# Approximate values from a learned model for possibly hypothetical materials (not calculations)

Q: What does ML-r2SCAN give for LuAg2 (Fd-3m)?
A: The interband ε2 (3 eV) is 6.4.

Task: estimate the ML-r2SCAN shifted to the HSE06 gap result for SrGe2Ti2O7 (Imm2).
Answer: Abbe number 19